Rough figures, taken from calculations and perturbed at random

* bixbyite Sc2O3, 1NN complex of the H_i defect with a vacancy left by a missing O atom: approximate HSE06 (remark: the atom fills the vacancy) energy of the 0/-1 transition above the valence band top 5.59 eV
* bixbyite In2O3, Mg_In-Mg_In pair: approximate HSE06 (remark: the host may rearrange around Mg_In–Mg_In(+1); the host may rearrange around Mg_In(+1)) complex binding energy, Mg_In(0) + Mg_In(+1) → Mg_In–Mg_In(+1) 1.62 eV